{"compound": "Hf5ZrAl3Co6Au2", "space_group": "C2/m", "method": "ML-r2SCAN", "formation energy [eV/atom]": -0.5}
{"compound": "Ca2AuSn3", "space_group": "Pmm2", "method": "ML-r2SCAN", "formation energy [eV/atom]": -0.6}
{"compound": "SrAl3Ge2", "space_group": "P-3m1", "method": "ML-r2SCAN", "formation energy [eV/atom]": -0.2}
{"compound": "LaScAs2", "space_group": "Pnma", "method": "ML-r2SCAN", "formation energy [eV/atom]": -1.6}